LaYCuSi3 in Fmmm by ML-r2SCAN => ΔEf -0.78 eV/atom
LaPd2Si3 in I4/mmm by ML-r2SCAN => ΔEf -0.78 eV/atom